Output of a DFT surrogate for possibly hypothetical materials (not calculations):

ML-DFT-r2SCAN predicts that a neutral missing Cu atom (VCu) in tetragonal CdCuMg2S4 in #121 (under copper-rich conditions) has a formation energy of 2.29 eV.

ML-DFT-r2SCAN predicts that a neutral missing Ti atom (VTi) in tetragonal As2FeTi3 in #115 (under titanium-rich conditions) has a formation energy of 0.96 eV.

ML-DFT-r2SCAN gives a neutral O vacancy in CoSc2IrO8 in Cmmm (O-rich) a formation energy of 1.12 eV.

ML-DFT-r2SCAN gives a neutral missing Hf atom (VHf) in hexagonal HfSc2Se in #194 (under hafnium-rich conditions) a formation energy of 2.00 eV.

ML-DFT-r2SCAN predicts that a neutral missing Pd atom (VPd) in tetragonal Mg4Pd5Ti in #123 (under palladium-rich conditions) has a formation energy of 1.51 eV.

ML-DFT-r2SCAN predicts that a neutral missing Cd atom (VCd) in orthorhombic AlAsCdS in #64 (under cadmium-rich conditions) has a formation energy of 2.81 eV.

ML-DFT-r2SCAN predicts that a neutral P vacancy in Co24Ni3P16S4 in P-1 (P-rich) has a formation energy of 2.29 eV.

ML-r²SCAN+rVV10 predicts that a neutral missing vanadium atom (Va_V) in orthorhombic Te5V in #63 (under vanadium-rich conditions) has a formation energy of 2.77 eV.